Crystal; Space group; Functional; CBM effective mass [m_0]
Y₁₂Ge₅Se₂₈; P1, #1; ML-DFT (r2SCAN); 1.25